Surrogate-model predictions

According to ML-predicted HSE06 hybrid DFT, Fe on Hf's site next to S on O's site in monoclinic HfO2 [P21/c] has a pair binding energy (> 0 is attractive) for (Fe_Hf–S_O)^+5 from Fe_Hf^-1 + S_O^+6 of 2.5 eV. At the ML-predicted HSE06 hybrid DFT level, the Fe-Cl pair (Fe_Al–Cl_i) in alpha-alumina (remark: shallow levels aren't counted) shows a (0/+1) donor level above the valence band of 2.85 eV.